Lu (10-10) on top of Ca3SiO (100), lattice match 2; ML-r2SCAN+rVV10 with HSE06 band edges (remark: this method failed a lab check); electron barrier 0.52 eV
InBi (001) on top of TlAlF4 (001); ML-r2SCAN+rVV10 with HSE06 band edges (remark: this method failed a lab check); electron barrier 2.58 eV
NiTe2 (0001) on top of In6WO12 (0001); ML-r2SCAN+rVV10 with HSE06 band edges (remark: this method failed a lab check); electron barrier 0.73 eV
P63/mmc RhTe(10-10) on Fm-3m MgO(100); ML-r2SCAN+rVV10 with HSE06 band edges (remark: this method failed a lab check); electron barrier 4.83 eV
ThSe (100) on top of CuScS2 (11-20); ML-r2SCAN+rVV10 with HSE06 band edges (remark: this method failed a lab check); electron barrier 0.38 eV
Ti2GaC (0001) on top of SrMg2Sb2 (0001); ML-r2SCAN+rVV10 with HSE06 band edges (remark: this method failed a lab check); electron barrier 0.06 eV
C2/m TaSb2(10-1) on P42/mcm AgTaF6(001); ML-r2SCAN+rVV10 with HSE06 band edges (remark: this method failed a lab check); electron barrier 2.61 eV
Fm-3m Au(111) on R-3m Bi4Te3(01-15); ML-r2SCAN+rVV10 with HSE06 band edges (remark: this method failed a lab check); electron barrier 0.06 eV
Pm-3m ScPt3(100) on F-43m BN(110); ML-r2SCAN+rVV10 with HSE06 band edges (remark: this method failed a lab check); electron barrier 3.02 eV
Pbcn Mo2C(010) on Pnma BaCu2S2(001); ML-r2SCAN+rVV10 with HSE06 band edges (remark: this method failed a lab check); electron barrier 1.19 eV
Fm-3m Al(111) on I4/mmm Bi2O2Te(101); ML-r2SCAN+rVV10 with HSE06 band edges (remark: this method failed a lab check); electron barrier -0.59 eV
Fd-3m Bi2Ir2O7(111) on R-3 CaPdF6(01-12); ML-r2SCAN+rVV10 with HSE06 band edges (remark: this method failed a lab check); electron barrier 0.80 eV
Mo2C (010) on top of InAs (100); ML-r2SCAN+rVV10 with HSE06 band edges (remark: this method failed a lab check); electron barrier -0.15 eV
Mo3B2 (201) on top of CaGeN2 (101); ML-r2SCAN+rVV10 with HSE06 band edges (remark: this method failed a lab check); electron barrier 1.97 eV
I4/mcm Mo5Si3(101) on F-43m CdS(110); ML-r2SCAN+rVV10 with HSE06 band edges (remark: this method failed a lab check); electron barrier 0.01 eV
Co2AlSi2 (0001) on top of SrO (100); ML-r2SCAN+rVV10 with HSE06 band edges (remark: this method failed a lab check); electron barrier 1.44 eV
Cmcm ZrSi2(021) on P-421m BaSe3(100); ML-r2SCAN+rVV10 with HSE06 band edges (remark: this method failed a lab check); electron barrier 0.91 eV
PdCoO2 (01-12) on top of Ba2PbO4 (101), lattice match 2; ML-r2SCAN+rVV10 with HSE06 band edges (remark: this method failed a lab check); electron barrier 0.33 eV
ZrTe (10-10) on top of Lu2Si2O7 (110); ML-r2SCAN+rVV10 with HSE06 band edges (remark: this method failed a lab check); electron barrier 3.34 eV
Mo3B2 (110) on top of GaGeTe (0001); ML-r2SCAN+rVV10 with HSE06 band edges (remark: this method failed a lab check); electron barrier 0.49 eV
Pm-3m LaZn(110) on Fm-3m MgO(100), fit 2; ML-r2SCAN+rVV10 with HSE06 band edges (remark: this method failed a lab check); electron barrier 2.40 eV
Au (111) on top of cubic GaN (110); ML-r2SCAN+rVV10 with HSE06 band edges (remark: this method failed a lab check); electron barrier 1.16 eV
NdSb (100) on top of Li3Sb (100); ML-r2SCAN+rVV10 with HSE06 band edges (remark: this method failed a lab check; 4f levels left out); electron barrier 1.18 eV
NdZn (100) on top of Ge (100); ML-r2SCAN+rVV10 with HSE06 band edges (remark: this method failed a lab check; 4f levels left out); electron barrier 0.46 eV
Ni3Se2 (10-11) on top of Cu2ZnSiTe4 (110), lattice match 3; ML-r2SCAN+rVV10 with HSE06 band edges (remark: this method failed a lab check); electron barrier 0.56 eV
InTe (110) on top of cubic La2O3 (110); ML-r2SCAN+rVV10 with HSE06 band edges (remark: this method failed a lab check); electron barrier 2.03 eV
RuO2 (101) on top of BeSe (100); ML-r2SCAN+rVV10 with HSE06 band edges (remark: this method failed a lab check); electron barrier 2.61 eV
Fm-3m HfN(100) on Fm-3m LiF(100); ML-r2SCAN+rVV10 with HSE06 band edges (remark: this method failed a lab check); electron barrier 3.89 eV
ZrH2 (112) on top of Cu2CdSnTe4 (001); ML-r2SCAN+rVV10 with HSE06 band edges (remark: this method failed a lab check); electron barrier 0.18 eV
hexagonal Co (0001) on top of LiI (100); ML-r2SCAN+rVV10 with HSE06 band edges (remark: this method failed a lab check); electron barrier 2.26 eV
ZrTe (11-20) on top of AlP (110); ML-r2SCAN+rVV10 with HSE06 band edges (remark: this method failed a lab check); electron barrier 0.63 eV
Ta (100) on top of BaSiF6 (10-10); ML-r2SCAN+rVV10 with HSE06 band edges (remark: this method failed a lab check); electron barrier 2.80 eV